Estimates, from a fitted model

Columns: ML-estimated highest phonon frequency [THz]; ML-estimated Debye temperature [kelvin]; ML-estimated thermal conductivity κ [W/(m K)]; ML-estimated linear thermal expansion coefficient [10⁻⁶ K⁻¹]
SnNCl, 19.9 260 8 13.8
BaBiPt, 4.69 154 6.2 14.4
CdSe$_{0.15}$Te$_{0.85}$, 5.18 162 2.2 4.9
platinum difluoride, 14.0 224 9 8.9
Al$_{4}$Ge$_{3}$, 10.4 376 4.7 11.5
K$_{2}$LiN, 19.5 253 2.7 31.5
Fe$_{2}$OS (space group P4/nmm), 16.2 320 4.8 14.6
Na$_{2}$PtW$_{2}$, 9.46 218 18 16.4
potassium hexafluorostannate(IV), 17.3 257 2.6 28.7
Dy$_{2}$Tl$_{2}$Re$_{2}$Se$_{3}$O$_{16}$, 29.0 218 1.1 18.4
Na$_{3}$In$_{4}$GaO$_{9}$, 18.3 413 3.9 14.1
Rb$_{2}$KIn$_{0.9}$Ce$_{0.1}$Cl$_{6}$ (space group Fm$\bar{3}$m), 9.09 173 0.78 30.3
K0.97In0.03Cl, 4.52 223 3.9 38.3
CaI$_{2}$CClO$_{3}$, 47.7 173 1.2 23.5
Co1.01B1.99O4, 35.5 811 10 6.9
CuMn$_{2}$(NO$_{4}$)$_{2}$, 42.1 323 2.1 17.8
NaMnC$_{2}$, 36.3 494 13 17.0
CaIr$_{0.52}$Pd$_{0.48}$O$_{3}$, 20.4 392 3.9 10.2
BaTe$_{3}$As, 6.46 160 0.58 17.7
RbP(GeO$_{3}$)$_{3}$, 34.1 444 2.6 6.1
Cs$_{2}$Sb$_{3}$, 5.81 119 0.72 28.0
YCrSb3, 6.93 227 8 13.6
CuNiC, 25.8 391 26 10.9
Cs$_{2}$AgBi, 4.82 97.3 0.60 37.1